Predictions of a model fitted to DFT for possibly hypothetical materials (not first-principles results)

a film of CuPd(110) on SiO2(0001) (quartz structure) was studied in ML-r2SCAN+rVV10 with HSE06 band edges, where its electron barrier equals 2.61 eV.
Within ML-r2SCAN+rVV10 with HSE06 band edges, a film of Os(0001) on KMgF3(110) (cubic perovskite structure) is found to have an electron barrier of 3.74 eV.
Within ML-r2SCAN+rVV10 with HSE06 band edges, Ru(0001) on Li2O(111) (antifluorite structure) is found to have an electron barrier of 5.19 eV.
Within ML-r2SCAN+rVV10 with HSE06 band edges, a film of Re(0001) on YOF(0001) (rhombohedral oxyfluoride structure) is found to have an electron barrier of 2.97 eV.
Within ML-r2SCAN+rVV10 with HSE06 band edges, Na(110) on SiO2(0001) (quartz structure) is found to have an electron barrier of 0.83 eV.
Within ML-r2SCAN+rVV10 with HSE06 band edges, a film of Fe(110) on YVO4(110) (zircon structure) is found to have an electron barrier of 0.41 eV.
Within ML-r2SCAN+rVV10 with HSE06 band edges, Al(111) on ZnWO4(010) (wolframite structure) is found to have an electron barrier of 0.28 eV.
a film of Zn(0001) on Sr-terminated SrHfO3(101) (orthorhombic perovskite structure) was studied in ML-r2SCAN+rVV10 with HSE06 band edges, where its electron barrier equals 2.38 eV.
Within ML-r2SCAN+rVV10 with HSE06 band edges, a film of Cu3Au(111) on Zr-terminated SrZrO3(010) (orthorhombic perovskite structure) is found to have an electron barrier of 2.17 eV.
Cr(110) on Y2O3(110) (bixbyite structure) was studied in ML-r2SCAN+rVV10 with HSE06 band edges, where its electron barrier equals 1.60 eV.
a film of Sn(100) on LiYF4(101) (scheelite structure) was studied in ML-r2SCAN+rVV10 with HSE06 band edges, where its electron barrier equals 4.06 eV.
Within ML-r2SCAN+rVV10 with HSE06 band edges, a film of Li(110) on Si3N4(0001) (β-silicon nitride structure) is found to have an electron barrier of 3.01 eV.
Within ML-r2SCAN+rVV10 with HSE06 band edges, Sr(111) on LiAlO2(100) (γ-LiAlO2 structure) is found to have an electron barrier of 0.87 eV.
a film of Au(111) on ThO2(111) (fluorite structure) was studied in ML-r2SCAN+rVV10 with HSE06 band edges, where its electron barrier equals 3.35 eV.
Within ML-r2SCAN+rVV10 with HSE06 band edges, a film of Cu(111) on MgF2(101) (rutile structure) is found to have an electron barrier of 3.37 eV.
Within ML-r2SCAN+rVV10 with HSE06 band edges, Pt(001) on MgSiN2(100) (β-NaFeO2 structure) is found to have an electron barrier of 3.65 eV.
a film of CuAu(101) on AlF3(10−10) (rhombohedral trifluoride structure) was studied in ML-r2SCAN+rVV10 with HSE06 band edges, where its electron barrier equals 2.76 eV.
Ca(001) on In2O3(0001) (corundum structure) was studied in ML-r2SCAN+rVV10 with HSE06 band edges, where its electron barrier equals -0.74 eV.
a film of Pd(001) on Y2SiO5(001) (X2 oxyorthosilicate structure) was studied in ML-r2SCAN+rVV10 with HSE06 band edges, where its electron barrier equals 3.92 eV.
Within ML-r2SCAN+rVV10 with HSE06 band edges, a film of CoAl(110) on La2O3(0001) (A-type sesquioxide structure) is found to have an electron barrier of 2.11 eV.
Within ML-r2SCAN+rVV10 with HSE06 band edges, a film of Mo(110) on Ti-terminated PbTiO3(100) (tetragonal perovskite structure) is found to have an electron barrier of 0.39 eV.
Within ML-r2SCAN+rVV10 with HSE06 band edges, a film of Al(001) on ZrO2(210) (polar orthorhombic hafnia structure) is found to have an electron barrier of 1.34 eV.
CoAl(110) on HfSiO4(101) (zircon structure) was studied in ML-r2SCAN+rVV10 with HSE06 band edges, where its electron barrier equals 3.48 eV.
Within ML-r2SCAN+rVV10 with HSE06 band edges, a film of K(110) on ZrO2(101) (tetragonal zirconia structure) is found to have an electron barrier of 0.39 eV.
Within ML-r2SCAN+rVV10 with HSE06 band edges, a film of Cu(001) on LaScO3(001) (orthorhombic perovskite structure) is found to have an electron barrier of 2.35 eV.
a film of Au(001) on LaAlO3(10−10) (rhombohedral perovskite structure) was studied in ML-r2SCAN+rVV10 with HSE06 band edges, where its electron barrier equals 2.44 eV.
a film of Pd(111) on Sb2O3(100) (valentinite structure) was studied in ML-r2SCAN+rVV10 with HSE06 band edges, where its electron barrier equals 1.61 eV.
Within ML-r2SCAN+rVV10 with HSE06 band edges, a film of Cr(110) on Bi2O3(−101) (bismite structure) is found to have an electron barrier of 1.06 eV.
Within ML-r2SCAN+rVV10 with HSE06 band edges, a film of Fe(110) on HfO2(110) (polar orthorhombic hafnia structure) is found to have an electron barrier of 2.41 eV.
a film of Fe(110) on LaScO3(100) (orthorhombic perovskite structure) was studied in ML-r2SCAN+rVV10 with HSE06 band edges, where its electron barrier equals 1.88 eV.
a film of Ni(111) on NaF(001) (rock salt structure) was studied in ML-r2SCAN+rVV10 with HSE06 band edges, where its electron barrier equals 4.02 eV.
TiAl(101) on BeO(10−10) (wurtzite structure) was studied in ML-r2SCAN+rVV10 with HSE06 band edges, where its electron barrier equals 4.84 eV.